Estimated by a model fitted to DFT

At the estimated HSE06 level, Pt at a Si site paired with Te on the C site in 4H-SiC in P63mc shows a binding energy (attraction positive) for Pt_Si(0) + Te_C(+2) → Pt_Si–Te_C(+2) of 0.86 eV. According to ML-estimated HSE06, a complex of Sn substituting for Hf and substitutional Li on the Hf site at nearest-neighbour separation in monoclinic HfO2 has a defect-pair binding energy for Li_Hf(-3) + Sn_Hf(-2) → Li_Hf–Sn_Hf(-5) of -0.83 eV.